Surrogate-model predictions

1. Pb(111)–B-ended ReB2(0001) interface: ML-estimated r2SCAN+rVV10 (remark: this method has passed no lab check, and failed one on pairs that react) work of separation 1.01 J m-2
2. Co2FeAl(111) (Fm-3m)/TaSi2(10-11) (P6422) interface: ML-estimated r2SCAN+rVV10 work of separation 4.87 J m-2